Estimates, from a fitted model

Columns: ML-estimated forbidden gap [eV]; ML-estimated Young modulus [GPa]; ML-estimated melting point [kelvins]
GeP2Ag2 [I-42d] 0.91 78 1010
NdCdCuSe3 (neodymium cadmium copper selenide) [Pnma] 1.69 61 1277
RbAs4Ag11O16 2.08 36 994
CsSeNO2 4.17 21 622
Hf0.72Ti0.28GeSe3 0.90 52 1168
CoCl2O6 4.61 34 488
Sr2Ni0.19Zn0.81MoO6 2.46 140 1782
HgAg2Br4 2.62 15 545
MnCuSF 2.54 79 1292
Sr2PtN2 (strontium platinum nitride) 0.78 100 1557
CsPbBr0.5Cl2.5 2.84 22 812
K3Ga3Si7O20 6.67 90 1527
Rb2PtRhI9 (rubidium platinum rhodium iodide) 1.14 17 660
Ba2TbInSe5 (barium terbium indium selenide) 2.26 57 1505
Pb2.25Eu0.75P2S8 2.09 39 1092
CuAlSiTe4 1.42 53 1079